Sc2CuPS2 (space group R3m); ML-HSE; reflectance below the gap: 0.251